Surrogate-model predictions

ML-predicted hybrid DFT (HSE06) run on monoclinic HfO₂, complex formed by a Na interstitial defect and a Be interstitial defect (Naᵢ–Beᵢ) (remark: shallow levels aren't counted) finished: (+3/+1) transition level above the valence band = 4.08 eV